Properties predicted by machine learning for known or invented materials:

Crystal  Space group  System  Functional  Remark  Result
interface between Bi3Ta and a-ZrO2  -  -  ML-r2SCAN  a learned potential made the glass  rigid work of separation 0.28 J m-2
(V,Ge)Ox-inserted amorphous SiO2/HfO2 (inserted cations: 75% V, 25% Ge)  -  -  ML-r2SCAN  a learned potential made the glass; this method failed a lab check; the HfO2 is largely crystalline  Vth shift -0.189 V
TiGe2/GaN(000-1) stack  -  -  ML-r2SCAN with HSE06 band edges  this method failed a lab check  electron injection barrier 0.79 eV
Sn impurity in HCP Co at T = 750 K  -  -  ML-r2SCAN  -  grain-boundary segregation free energy ΔG_seg -0.56 eV
orthorhombic AgGaTeO  No. 24  -  ML-r2SCAN  -  direction-averaged phonon thermal conductivity of the isotopically pure crystal at 300 K from the Boltzmann transport equation with r2SCAN 0.78 W m⁻¹ K⁻¹
orthorhombic In4GaN5  No. 33  Si at the In position (Si(In))  ML-r2SCAN with HSE06 band edges  further charges may be stable  trap level Et − Ev (+1/0) 1.04 eV
tetragonal BGaSb2  No. 122  (110)-oriented surface  ML-RPBE  -  H adsorption energy (RPBE) -0.02 eV
orthorhombic Na3NbO4  No. 35  Na_Nb + Nb_Na antisite pair, charge: 0  ML-r2SCAN  -  energy cost of swapping two nearby atoms 2.58 eV
K0.5Ag0.5NbO3/CaZrO3 on Sr0.5Pb0.5Hf0.25Ti0.75O3(001)  -  -  an ML model of a dielectric-dependent hybrid + SOC  this method failed a lab check  conduction-band offset (CaZrO3 minus K0.5Ag0.5NbO3) 2.77 eV
La2Cu2Au  Pmc21  -  ML-r2SCAN  -  electrical resistivity at 300 K 79 uOhm cm
InGe2  P-3m1  Ge migration by the vacancy mechanism, path: the easiest  ML-r2SCAN on a learned potential's paths  -  activation energy for migration 0.41 eV
monoclinic P14H10Cu2Pb6S  No. 7  -  ML-r2SCAN+rVV10  -  electron effective mass 0.44 m_0
orthorhombic Sr3Ta2Ge2N8  No. 29  temperature: 300  ML-r2SCAN  -  direction-averaged phonon thermal conductivity of the isotopically pure crystal at 300 K from the Boltzmann transport equation with r2SCAN 1.20 W m⁻¹ K⁻¹
monoclinic K4Zr2MoWO12  No. 5  -  ML-r2SCAN  -  B0 124 GPa
orthorhombic Sc4Si7  No. 42  -  ML-r2SCAN  -  electrical resistivity at 300 K 35.7 uOhm cm
Be(0001) deposited on Si-terminated W5Si3(110) (W5Si3 type)  -  -  ML-r2SCAN+rVV10  this method failed a lab check  interfacial cleavage energy 2.75 J m-2